Machine-learning estimates, not calculations

| crystal | theory | work of separation [J/m2] |
|---|---|---|
| HoHg(100)/AcH2(111) interface | ML-predicted r2SCAN+rVV10 | 1.77 |